Surrogate-model predictions

At the surrogate HSE06 level, Pd on Si's site next to a vacancy of Si in 4H-SiC (space group P63mc) (remark: shallow levels aren't counted) shows a (4-/3-) thermodynamic transition level above the valence band edge of 3.1 eV.
According to ML-predicted HSE06, Au on Si's site next to Pd on Si's site in diamond cubic Si (space group Fd-3m) (remark: shallow levels aren't counted) has a (-/0) thermodynamic transition level above the valence band edge of 0.6 eV.
According to estimated HSE06, the vacancy–Si complex (V_{In}–Si_{O}) in InGaZnO4 (space group P2/m) (compositionally ordered alloy) (remark: shallow levels aren't counted) has a (2+/3+) thermodynamic transition level above the valence band edge of 1.81 eV.
At the ML-estimated HSE06 level, the O–Cr complex (O_{i}–Cr_{i}) in monoclinic ZrO2 (remark: shallow levels aren't counted) shows a (3+/4+) thermodynamic transition level above the valence band edge of 0.41 eV.
According to estimated HSE06, the Y–Li complex (Y_{Al}–Li_{Al}) in sapphire (Al2O3) (remark: shallow levels aren't counted) has a (-/0) thermodynamic transition level above the valence band edge of 1.4 eV.
At the ML-predicted HSE06 level, the H–P complex (H_{i}–P_{Ti}) in antiferrodistortive SrTiO3 (remark: shallow levels aren't counted) shows a (0/2+) thermodynamic transition level above the valence band edge of 3.17 eV.
At the ML-estimated HSE06 level, the Na–La complex (Na_{i}–La_{Hf}) in HfO2 (space group Pca21) (remark: shallow levels aren't counted) shows a (0/+) thermodynamic transition level above the valence band edge of 0.6 eV.
At the ML-estimated HSE06 level, Hf on Si's site next to interstitial Be in α-quartz SiO2 (space group P3221) (remark: shallow levels aren't counted) shows a (0/2+) thermodynamic transition level above the valence band edge of 4.78 eV.
According to ML-HSE06, the Zr–K complex (Zr_{Mg}–K_{Mg}) in MgO (remark: shallow levels aren't counted) has a (-/0) thermodynamic transition level above the valence band edge of 5.93 eV.
According to ML-HSE06, Sc on Ge's site next to interstitial N in alpha-quartz GeO2 (space group P3121) (remark: shallow levels aren't counted) has a (-/0) thermodynamic transition level above the valence band edge of 3.65 eV.
According to surrogate HSE06, the Cu–C complex (Cu_{i}–C_{O}) in ZnO (remark: shallow levels aren't counted) has a (0/+) thermodynamic transition level above the valence band edge of 1.59 eV.
According to surrogate HSE06, the Li–Si complex (Li_{i}–Si_{N}) in β-Si3N4 (space group P63/m) (remark: shallow levels aren't counted) has a (0/2+) thermodynamic transition level above the valence band edge of 2.4 eV.